Learned estimates of DFT results for materials that may not exist.

- orthorhombic InLiPo$_{2}$ (C222$_{1}$): ML-r2SCAN+rVV10 predicted band gap 0.94 eV
- orthorhombic Ag$_{2}$CaHg$_{3}$Li$_{6}$S$_{16}$Sn$_{4}$ (I222): ML-DFT-r2SCAN predicted band gap 1.58 eV
- trigonal C$_{6}$Ca$_{5}$Mo$_{2}$Zn$_{2}$ (P-3m1): ML-DFT-r2SCAN predicted band gap 0.00 eV
- monoclinic SbSn$_{4}$Te$_{7}$ (Cm): ML-rev-vdW-DF2 predicted band gap 0.00 eV
- Co2In2TeSe3 (P212121): ML-TASK predicted band gap 0.70 eV
- Dy2Cu(SO4)2(CrO3)2 (P-1): ML-DFT-r2SCAN (remark: 4f levels left out) predicted band gap 1.16 eV
- Pd3Mn3Zn2 (P-62m): ML-DFT-r2SCAN predicted band gap 0.00 eV
- Ca2PtCuGa (Imm2): ML-DFT-r2SCAN predicted band gap 0.00 eV
- orthorhombic CaCo$_{5}$CuHg (Pnma): ML-DFT-r2SCAN predicted band gap 0.00 eV
- K3LaGd2Zn3Te9 (Cmcm): ML-DFT-r2SCAN predicted band gap 1.48 eV
- NbMn6Ti6Tc8 (C2): ML-DFT-r2SCAN predicted band gap 0.00 eV
- monoclinic GaPtTi (P2$_{1}$/m): ML-DFT-r2SCAN predicted band gap 0.00 eV
- tetragonal Mg$_{9}$Nb$_{2}$Si$_{6}$Sn$_{3}$Ti (I4/mmm): ML-DFT-r2SCAN predicted band gap 0.00 eV
- triclinic Ge$_{11}$H$_{11}$NO$_{2}$Se (P-1): ML-r2SCAN+rVV10 predicted band gap 1.65 eV
- tetragonal BiSn (P4/nmm): ML-r2SCAN+rVV10 predicted band gap 0.00 eV
- Ru2MoAl (P4/mmm): ML-DFT-r2SCAN predicted band gap 0.00 eV
- monoclinic Lu$_{7}$O$_{32}$Ta$_{8}$Y (C2): ML-DFT-r2SCAN predicted band gap 4.74 eV
- Pr4Rh7Ge6 (P2/m): ML-DFT-r2SCAN (remark: 4f levels left out) predicted band gap 0.00 eV
- cubic AuNi$_{2}$Sn (Fm-3m): ML-DFT-r2SCAN predicted band gap 0.00 eV
- cubic CaGeLa$_{2}$ (Fm-3m): ML-DFT-r2SCAN predicted band gap 0.00 eV
- tetragonal CGa$_{2}$Mn$_{2}$Sn$_{4}$ (P4/mmm): ML-DFT-r2SCAN predicted band gap 0.00 eV
- orthorhombic Ca$_{2}$La$_{2}$Y$_{3}$ (Cmmm): ML-DFT-r2SCAN predicted band gap 0.00 eV
- monoclinic Al$_{2}$NaPdSe$_{4}$ (P2$_{1}$/m): ML-r2SCAN+rVV10 predicted band gap 0.00 eV
- monoclinic GeSi$_{7}$Zr$_{8}$ (C2): ML-DFT-r2SCAN predicted band gap 0.00 eV